Compound & Symmetry & Functional & Estimated band gap [eV] \\
\hline
CdGa4Sb4Se & R3m & ML-r2SCAN+rVV10 & 0.4 \\
BaNiCu & P2$_{1}$/m, No. 11 & ML-r2SCAN+rVV10 & 0.0 \\
Ca(BF$_{4}$)$_{2}$ & I4$_{1}$/acd, No. 142 & ML-r²SCAN & 7.7 \\
La$_{6}$RePb$_{10}$ & P1, No. 1 & ML-r2SCAN+rVV10 & 0.0 \\